Surrogate-model predictions

estimated r2SCAN gives Ar_i carrying total charge 0 in crystalline InGaZnO4, with Ga and Zn ordered in rows an activation energy for migration of 1.03 eV.

ML-predicted r2SCAN predicts that Bi migration by the vacancy mechanism in TiC (Fm-3m) (rock-salt, on C's site, paired with a vacancy of C) has a migration barrier of 5.15 eV.

surrogate r2SCAN predicts that As migration by the vacancy mechanism in Al2O3 (C2/m) (θ-phase, on O's site, paired with a vacancy of O, charge -1) has a long-range migration barrier of 4.2 eV.

ML-estimated r2SCAN gives the -1 state of As on the O site paired with a O vacancy in zircon, ZrSiO4 a diffusion barrier of 3.95 eV.

ML-r2SCAN gives the Hf interstitial [0] in CdTe (zinc-blende) a migration barrier of 0.93 eV.

ML-estimated r2SCAN gives Zr migration by the interstitial mechanism in C (Fd-3m) (diamond-cubic, charge +2) a migration energy of 2.51 eV.

surrogate r2SCAN predicts that interstitially diffusing Mn in the +3 charge state in Si2N2O (orthorhombic) has a migration barrier of 0.59 eV.

ML-predicted r2SCAN predicts that Nb on interstitial sites, q = +5 in In2O3 (bixbyite) has a migration barrier of 1.64 eV.